Estimates, from a fitted model

# ML-estimated bulk modulus [gigapascals]
TaNbInC is 190
Sr3Ga is 19.7
F2Hg3Se2 is 40.3
KCr0.98Sn0.02S2 is 62
Zr3Ni is 105
Nb3Sn0.9Si0.1 is 163
Fe6.27Ni2.73O8 (Fm-3m) is 159
Hf3AlN is 160
CeNi3C is 141
EuAlPt (P-62m) is 88
P2Zn4Se9 is 41.0
Fe2.397Ir0.0176Mn0.5704O4 is 178
LaCrAs3 is 96
Cs3CdPtBr3Cl6 is 14.5
Ir0.3Pd0.7 is 235
Si0.97Ge0.03C1.017B0.015 is 209
YSb12Ru4 is 100
YbMn2In2 is 57
Rh3Sn2.5Fe4.5 is 165
LiCdMg2F7 is 77
K2Ce(VO4)2 is 47.1
Y2InNi2 is 79
K4O6 is 30.9
Nb3S5 is 101
Ce2Lu2O7 is 169
C6Br6 (P21/c) is 12.0
K3Se5 is 17.7
Rb3CdH5 is 12.0
Mn5Sn3 is 58
InTaSiO6 is 165
BiGd2O6Rb3 is 63
V3Ni2 is 195